Rough figures, taken from calculations and perturbed at random

- α-quartz SiO2 (P3221), N on O's site next to interstitial Cu: approximate HSE pair binding energy (energy cost of separating the pair) for E_F at the VBM -0.4 eV
- silicon, defect pair of a gold substitutional and an aluminum substitutional: approximate HSE pair binding energy (energy cost of separating the pair) for Al_Si^{-1} + Au_Si^{+1} ⇌ (Al_Si-Au_Si)^{0} 0.99 eV